P42/mnm TaO2(100) on Pnma Sr2Si(001), fit 2
functional: ML-r²SCAN+rVV10 with HSE06 band edges
remark: this method failed a lab check
electron barrier: 0.59 eV

Fm-3m Cu(111) on R-3m KPrTe2(10-14)
functional: ML-r²SCAN+rVV10 with HSE06 band edges
remark: this method failed a lab check; 4f levels left out
electron barrier: 0.38 eV

TiN (100) [Fm-3m]/HfSiO4 (100) [I41/amd] Schottky contact, lattice match 4
functional: ML-r²SCAN+rVV10 with HSE06 band edges
remark: this method failed a lab check
electron barrier: 1.79 eV

MnPt (001) [P4/mmm]/Na2O (111) [Fm-3m] Schottky contact
functional: ML-r²SCAN+rVV10 with HSE06 band edges
remark: this method failed a lab check
electron barrier: 1.86 eV

P6/mmm LaCu2(10-11) on Fm-3m BaF2(111)
functional: ML-r²SCAN+rVV10 with HSE06 band edges
remark: this method failed a lab check
electron barrier: 1.87 eV

Al (111) [Fm-3m]/Te (10-10) [P3121] Schottky contact
functional: ML-r²SCAN+rVV10 with HSE06 band edges
remark: this method failed a lab check
electron barrier: 0.31 eV

PtGe (011) [Pnma]/HfO2 (010) [Pbca] Schottky contact
functional: ML-r²SCAN+rVV10 with HSE06 band edges
remark: this method failed a lab check
electron barrier: 1.74 eV

P63/mmc Ru(0001) on P-3m1 HfSe2(0001)
functional: ML-r²SCAN+rVV10 with HSE06 band edges
remark: this method failed a lab check
electron barrier: 0.12 eV

V (110) [Im-3m]/PbCl2 (100) [Pnma] Schottky contact
functional: ML-r²SCAN+rVV10 with HSE06 band edges
remark: this method failed a lab check
electron barrier: 1.37 eV

Pm-3m TmMg(110) on C2/c CaAl4O7(110)
functional: ML-r²SCAN+rVV10 with HSE06 band edges
remark: this method failed a lab check; 4f levels left out
electron barrier: 1.00 eV

TiSi2 (111) [Fddd]/Ba4Sb2O (001) [I4/mmm] Schottky contact
functional: ML-r²SCAN+rVV10 with HSE06 band edges
remark: this method failed a lab check
electron barrier: 0.44 eV

YGe (010) [Cmcm]/BaSiN2 (010) [Cmce] Schottky contact
functional: ML-r²SCAN+rVV10 with HSE06 band edges
remark: this method failed a lab check
electron barrier: 1.77 eV